These calculated values have been blurred a little, so none is exact.

Turning to migration of the Ga interstitial in Al2O3 (aluminum oxide) (R-3c, #167, corundum, triply positive), the approximate DFT-r2SCAN migration barrier (in all three dimensions) amounts to about 2.64 eV.
In the case of N on As's site next to Si on As's site in zinc-blende GaAs (F-43m), the lowest energy found relative to the nearest pair (charge -1, 5.67 Å apart) from approximate DFT-r2SCAN is about 0.2 eV.
Method: approximate DFT-HSE06; property: binding energy (positive if they attract) (between neutral defects); structure: a complex of a Be atom occupying a B lattice site and H at an interstitial site in h-boron nitride; value: 4.49 eV.
If you need the migration barrier (along [0 0 1]) for vacancy-assisted diffusion of substitutional Sn on Ti sites in TiO2 (titania) (P4_2/mnm, #136, rutile, net charge -4), approximate DFT-HSE06 gives about 2.65 eV.
Property: lowest energy found relative to the nearest pair (charge +3, 4.28 Å apart); system: a complex of a Hf atom occupying an In lattice site and an O vacancy defect in cubic indium(III) oxide; approximate DFT-r2SCAN value: -0.67 eV.
Property: binding energy (positive if they attract) (Fermi level at the conduction band's bottom); system: a complex of a La atom occupying a Hf lattice site and F at an interstitial site in m-hafnia (remark: F_i can rearrange into a lower defect); approximate DFT-HSE06 value: -0.10 eV.
Approximate DFT-HSE06 binding energy (positive if they attract) (between neutral defects) for a complex of substitutional Se and substitutional Te in c-silicon: about 1.68 eV.
We report the approximate HSE06+SOC hole barrier from the first layer into the second for the interface of AlGaAs (Al fraction 0.5625) with AlGaP (Al fraction 0.6875) (substrate: GaAs(001)) as about 0.4 eV.
Next is a complex of a Ge vacancy defect and a Si vacancy defect in zinc-blende Si0.5Ge0.5 (F-43m, #216, compositionally ordered alloy) (remark: v_Ge–v_Si can rearrange into a lower defect), where approximate DFT-r2SCAN puts the transition level above valence band (-1/-2) at 0.6 eV.
The binding energy (positive if they attract) (between neutral defects) obtained with approximate DFT-HSE06 for a complex of a Mo atom occupying a W lattice site and a P atom occupying a Se lattice site in 2H-tungsten diselenide is -0.03 eV.
